Calculated results with some random noise added

Ga on Zn's site next to Zn on Ga's site in InGaZnO4 (space group P2/m) (an ordered alloy) was studied in approximate HSE06, where its depth of the +1/0 level below the CBM equals 2.62 eV. Within approximate HSE06, N substituting for S in 2H-MoS2 (space group P63/mmc) is found to have a distance of the 0/-1 level below the conduction band of 1.15 eV.